Estimated by a model fitted to DFT

Compound & Space group & Case & Functional & Result \\
\hline
4H-SiC & - & arsenic at the silicon position paired with platinum at the silicon position (AsSi–PtSi) & estimated DFT-HSE06 & E$_{b}$ (As$_\text{Si}$ (q = +1) + Pt$_\text{Si}$ (q = -3) ⇌ (As$_\text{Si}$-Pt$_\text{Si}$) (q = -2), energy released on pairing) 1.15 eV \\
monoclinic HfO$_{2}$ & P2$_{1}$/c, no. 14 & fluorine at the oxygen position paired with cobalt in an interstitial position (F$_\text{O}$–Co$_\text{i}$) & ML-DFT-HSE06 & E$_{b}$ (F$_\text{O}$ (q = +1) + Co$_\text{i}$ (q = 0) ⇌ (F$_\text{O}$-Co$_\text{i}$) (q = +1), energy released on pairing) 0.15 eV \\